At the ML model of a dielectric-dependent hybrid + spin-orbit coupling level, the LaAl₀.₅Sc₀.₅O₃–KTa₀.₂₅Nb₀.₇₅O₃ heterointerface, strained to LaScO₃ (001) (remark: this method failed a lab check) shows a valence-band edge of the first layer above that of the second layer of -0.23 eV.